Estimates from a network trained on simulations for known or invented materials (not first-principles results)

formula & symmetry & case & method & result \\
\hline
Bi1 Ca1 O6 V1 & P-1 & calculated at 300 K & ML-r2SCAN & phonon thermal conductivity of the isotopically pure crystal 2.92 W/mK \\
Zr3SiO8 & I-42m & - & ML-r2SCAN & isotope-pure κ$_{ph}$ at T = 300 K, averaged over directions (BTE, r2SCAN) 5.2 W/mK \\
AgVO3 & Cm & at 300 K & ML-r2SCAN & phonon thermal conductivity of the isotopically pure crystal 1.44 W/mK \\
AcLa2MnFeS7 & Pmc21 & temperature: 300 & ML-r2SCAN & isotope-pure κ$_{ph}$ at T = 300 K, averaged over directions (BTE, r2SCAN) 1.08 W/mK \\
Ca4SnPo2Pd3S13 & P-1 & at 300 K & ML-r2SCAN & phonon thermal conductivity of the isotopically pure crystal 1.22 W/mK \\
Ca2P2TeO9 & P21/c & at 300 K & ML-r2SCAN & phonon thermal conductivity of the isotopically pure crystal 1.56 W/mK \\
O8 Rb1 Se2 Y1 & P-3 & calculated at 300 K & ML-r2SCAN & phonon thermal conductivity of the isotopically pure crystal 0.83 W/mK \\
Co2 O8 Ra1 V2 & I4$_{1}$/acd & calculated at 300 K & ML-r2SCAN+U & phonon thermal conductivity of the isotopically pure crystal 2.51 W/mK \\
LiPbP3O9 & I-4m2 & at 300 K & ML-r2SCAN & phonon thermal conductivity of the isotopically pure crystal 1.31 W/mK \\
CuNi5O6 & C2/m & at 300 K & ML-r2SCAN & phonon thermal conductivity of the isotopically pure crystal 15.3 W/mK \\
TlInO2 & I-42d & - & ML-r2SCAN & isotope-pure κ$_{ph}$ at T = 300 K, averaged over directions (BTE, r2SCAN) 1.18 W/mK \\
Ba4 Cd1 Se16 Sn4 Sr7 & P2/m & calculated at 300 K & ML-r2SCAN+rVV10 & phonon thermal conductivity of the isotopically pure crystal 1.15 W/mK \\
C$_{12}$H$_{14}$N$_{2}$ & P2$_{1}$ & - & ML-r2SCAN & isotope-pure κ$_{ph}$ at T = 300 K, averaged over directions (BTE, r2SCAN) 1.72 W/mK \\
Hf1 O8 Th3 & Pm-3m & calculated at 300 K & ML-r2SCAN & phonon thermal conductivity of the isotopically pure crystal 8.2 W/mK \\
In2 S1 Sn1 & I-42d & - & ML-r2SCAN+rVV10 & isotope-pure κ$_{ph}$ at T = 300 K, averaged over directions (BTE, r2SCAN) 4.3 W/mK \\
Br2 Hg3 O2 & I2$_{1}$3 & calculated at 300 K & ML-r2SCAN+rVV10 & phonon thermal conductivity of the isotopically pure crystal 0.70 W/mK \\